Machine-learning estimates, not calculations

the V3B2 (100)/tetrapalladium sulfide (110) interface was studied in surrogate r2SCAN+rVV10, where its W_sep equals 4.55 J m-2.
the titanium monoboride (101)/samarium (0001) interface was studied in surrogate r2SCAN+rVV10, where its W_sep equals 3.09 J m-2.
Within surrogate r2SCAN+rVV10, the Cu2SiS3 (010)/hafnium triselenide (10-1) interface is found to have a W_sep of 0.6 J m-2.
the tantalum monoboride (111)/PdHg (110) interface was studied in surrogate r2SCAN+rVV10, where its W_sep equals 2.8 J m-2.
the scandium digermanide (010)/TmAu (110) interface was studied in surrogate r2SCAN+rVV10, where its W_sep equals 2.45 J m-2.
Within surrogate r2SCAN+rVV10, the dititanium oxide (0001)/gallium(III) selenide (010) interface (remark: this method failed a lab check: work of separation) is found to have a W_sep of 2.73 J m-2.
Within surrogate r2SCAN+rVV10, the SrAg5 (0001)/palladium silicide (0001) interface is found to have a W_sep of 2.38 J m-2.
the silicon ditelluride (0001)/thorium monotelluride (110) interface was studied in surrogate r2SCAN+rVV10, where its W_sep equals 1.57 J m-2.
Within surrogate r2SCAN+rVV10, the IrGe (101)/silver(III) oxide (110) interface (remark: this method failed a lab check: work of separation) is found to have a W_sep of 3.82 J m-2.
the TmIn3 (110)/rhodium (110) interface was studied in surrogate r2SCAN+rVV10, where its W_sep equals 3.83 J m-2.
the iron (110)/Hf5Al3N (10-11) interface was studied in surrogate r2SCAN+rVV10, where its W_sep equals 3.69 J m-2.
the Cr5B3 (101)/rubidium selenide (110) interface was studied in surrogate r2SCAN+rVV10 (remark: this method failed a lab check: work of separation), where its W_sep equals 1.23 J m-2.
Within surrogate r2SCAN+rVV10, the Ti4O5 (001)/Nb4N5 (001) interface is found to have a W_sep of 3.8 J m-2.
the AuSn (0001)/osmium diphosphide (010) interface was studied in surrogate r2SCAN+rVV10 (remark: this method failed a lab check: work of separation), where its W_sep equals 1.77 J m-2.
the Ti2AlN (10-10)/tantalum monoboride (111) interface was studied in surrogate r2SCAN+rVV10, where its W_sep equals 2.65 J m-2.
the Sr3Ti2O7 (001)/lithium nitride (11-20) interface was studied in surrogate r2SCAN+rVV10, where its W_sep equals 1.03 J m-2.